Estimates for ideal, clean interfaces

| Formula | Functional | Remark | Work of interfacial separation [J m-2] |
|---|---|---|---|
| Cmcm TaB(111) on P63mc InN(10-10) | estimated r2SCAN+rVV10 | this method failed a lab check: work of separation | 3.18 |
| Fm-3m Ni(100) on Pnma SrSnO3(101) | estimated r2SCAN+rVV10 | this method failed a lab check: work of separation | 2.35 |
| AuSn(0001)/Ni$_{2}$Si(001) interface | estimated r2SCAN+rVV10 | - | 2.75 |
| Fm-3m ErAs(100) on R-3m CdCN2(11-20) | estimated r2SCAN+rVV10 | this method failed a lab check: work of separation | 0.9 |
| Ga$_{2}$AsP(100) [zincblende (110)]/Ca$_{3}$SiO(100) interface | estimated r2SCAN+rVV10 | - | 1.42 |
| Sc$_{2}$C(0001)/MgGeP$_{2}$(100) interface | estimated r2SCAN+rVV10 | this method failed a lab check: work of separation | 2.63 |
| FeCo(110)/BaAu$_{2}$P$_{4}$(001) interface | estimated r2SCAN+rVV10 | this method failed a lab check: work of separation | 2.96 |
| ZnO(10$\bar{1}$0)/SrCaSn(100) interface | estimated r2SCAN+rVV10 | - | 1.7 |
| FeAs$_{2}$(010)/rhombohedral Ga$_{2}$O$_{3}$(0001) interface | estimated r2SCAN+rVV10 | - | 0.51 |
| Pd$_{2}$Si(10$\bar{1}$0)/NbSi$_{2}$(10$\bar{1}$0) interface | estimated r2SCAN+rVV10 | - | 3.35 |
| Nb$_{2}$GaC(0001)/XeF$_{3}$(10$\bar{1}$) interface | estimated r2SCAN+rVV10 | this method failed a lab check: work of separation | 6.44 |
| BaS$_{3}$(101)/La$_{3}$TaO$_{7}$(110) interface | estimated r2SCAN+rVV10 | - | 1.28 |
| c-BN(110)/NaBr(110) interface | estimated r2SCAN+rVV10 | - | 0.27 |
| fcc Co(111)/Sb$_{2}$Te(0001) interface | estimated r2SCAN+rVV10 | - | 1.68 |
| SrGa$_{4}$(103)/CuInSe$_{2}$(101) interface | estimated r2SCAN+rVV10 | this method failed a lab check: work of separation | 0.93 |
| Nb(110)/Ca$_{3}$WO$_{6}$(001) interface | estimated r2SCAN+rVV10 | this method failed a lab check: work of separation | 2 |
| NiAl(110)/Nd(0001) interface | estimated r2SCAN+rVV10 | - | 2.69 |
| R-3c Cr2O3(0001) on P42/nmc HfO2(001) | estimated r2SCAN+rVV10 | - | 1.22 |
| Zr$_{5}$Te$_{4}$(100)/RbLaO$_{2}$(10$\bar{1}$4) interface | estimated r2SCAN+rVV10 | this method failed a lab check: work of separation | 0.3 |
| Al(100)/NbGe$_{2}$(10$\bar{1}$1) interface | estimated r2SCAN+rVV10 | - | 2.46 |
| cubic TaN(100)/Zr$_{5}$Te$_{4}$(110) interface | estimated r2SCAN+rVV10 | - | 1.34 |
| ScGe(001)/Nb$_{3}$Te(110) interface | estimated r2SCAN+rVV10 | - | 3.36 |
| Cu(111)/Yb(110) interface | estimated r2SCAN+rVV10 | - | 2.34 |
| Cmcm CaTi2O4(001) on Immm Li2PdO2(001) | estimated r2SCAN+rVV10 | this method failed a lab check: work of separation | 1.97 |
| I-42d MgGeAs2(110) on Fd-3m Ge(111) | estimated r2SCAN+rVV10 | - | 1.33 |
| ZrTe$_{3}$(001)/Ba$_{2}$ZrO$_{4}$(001) interface | estimated r2SCAN+rVV10 | this method failed a lab check: work of separation | 0.43 |
| P6/mmm LaGa2(10-12) on Pnma IrSi(011) | estimated r2SCAN+rVV10 | - | 2.51 |
| BaNb$_{2}$O$_{6}$(010)/Sr$_{2}$Ge(001) interface | estimated r2SCAN+rVV10 | - | 1.17 |
| ferroelectric orthorhombic ZrO$_{2}$(100)/TcP$_{3}$(100) interface | estimated r2SCAN+rVV10 | - | 1.13 |
| IrO$_{2}$(110)/NiCl$_{2}$(0001) interface | estimated r2SCAN+rVV10 | this method failed a lab check: work of separation | 0.37 |
| Cu$_{2}$ZnGeTe$_{4}$(001)/SrTiO$_{3}$(100) interface | estimated r2SCAN+rVV10 | - | 0.92 |
| ZrCoBi(110)/SrS(100) interface | estimated r2SCAN+rVV10 | - | 0.9 |